Estimated by a model fitted to DFT

Within ML-r2SCAN, interstitial Ti atoms with charge +2 in SiC (3C) is found to have a hopping barrier for long-range diffusion of 2.25 eV.